Sc3CoGa5 [Amm2] by ML-DFT (r2SCAN) -> resistivity times mean free path along worst axis 40.3 ×10⁻¹⁶ Ω m²
Al4C3(0001) (R-3m) deposited on Li2S(111) (Fm-3m) by ML-r²SCAN+rVV10 -> shortest distance across 2.33 Å
Ag2AuAl [P4/nmm] by ML-DFT (r2SCAN) -> Debye temperature 211 K
Hf4Mn4Si2Sb3 (001) surface [Pmm2] by ML-DFT (r2SCAN) -> tensile surface stress averaged over directions 1.19 N/m